According to ML-RPBE, the RuZr<sub>2</sub>Sc(100) surface (Imm2, orthorhombic) has a ΔE_O (RPBE) of -3.17 eV.
According to an ML model of the study of adsorption in HSE06+D4 (starting from r2SCAN's structures), the (110) surface of K2BeSnTe4 (I-42m) has an adsorption energy ΔE_S calculated with HSE06+D4 of 0.03 eV.
At the ML model of the study of adsorption in HSE06+D4 (starting from r2SCAN's structures) level, the AlTiNi<sub>2</sub>(100) surface (Fm-3m, cubic) shows an adsorption energy ΔE_H calculated with HSE06+D4 of -1.00 eV.
According to an ML model of the study of adsorption in HSE06+D4 (starting from r2SCAN's structures), the ZrThN<sub>2</sub>(11-26) surface (R-3m, rhombohedral) has an adsorption energy ΔE_H calculated with HSE06+D4 of -0.97 eV.
According to an ML model of the study of adsorption in HSE06 (starting from r2SCAN+rVV10's structures), the Ni<sub>2</sub>TlCs<sub>3</sub>Te<sub>3</sub>S(110) surface (I-42d, tetragonal) has a HSE06 adsorption energy of C of 4.18 eV.
At the ML-RPBE level, the (114) surface of Pd4Zn3In (I4/mmm) shows a ΔE_H (RPBE) of -0.08 eV.
At the ML-r²SCAN level, the YLaGe<sub>3</sub>(310) surface (Cmcm, orthorhombic) shows a F adsorption energy (r2SCAN) of -2.21 eV.
At the ML model of the study of adsorption in HSE06+D4 (starting from r2SCAN+rVV10's structures) level, the Ba<sub>3</sub>HgS<sub>4</sub>(100) surface (P-43m, cubic) shows an adsorption energy ΔE_S calculated with HSE06+D4 of 0.20 eV.
According to ML-RPBE, the (001) surface of TaVWMo3 (P21/m) has a ΔE_N (RPBE) of -1.86 eV.
At the ML-RPBE level, the (121) surface of PtSn (Pnma) shows a ΔE_H (RPBE) of -0.14 eV.
According to ML-r²SCAN, the CuNi<sub>3</sub>Bi<sub>3</sub>(01-12) surface (R3m, rhombohedral) has a *CH<sub>3</sub> adsorption energy ΔE from r2SCAN of 0.79 eV.
At the ML-RPBE level, the NiCoMg(041) surface (Cmmm, orthorhombic) shows a ΔE_H (RPBE) of -0.56 eV.
According to ML-r²SCAN, the Ca<sub>4</sub>Re<sub>2</sub>Au<sub>3</sub>Al<sub>6</sub>(112) surface (I4/mmm, tetragonal) has a C adsorption energy (r2SCAN) of 1.94 eV.
According to ML-RPBE, the Cr<sub>2</sub>N(111) surface (Pbcn, orthorhombic) has a ΔE_H (RPBE) of -0.67 eV.
At the ML-r²SCAN level, the (001) surface of Ca3Mg2Cu10S6O9 (P21) shows an O adsorption energy (r2SCAN) of 1.89 eV.
At the ML model of the study of adsorption in HSE06+D4 (starting from r2SCAN's structures) level, the S<sub>4</sub>As<sub>2</sub>(100) surface (P4<sub>2</sub>nm, tetragonal) shows an adsorption energy ΔE_H calculated with HSE06+D4 of 0.25 eV.